LuBa on amorphous HfSiO4
functional: ML-r²SCAN
remark: a learned potential made the glass
work of separation W_sep without relaxation: 2.6 J m⁻²

SrV2O2F8 (space group C2/m)
functional: ML-HSE06
estimated E_g: 5.4 eV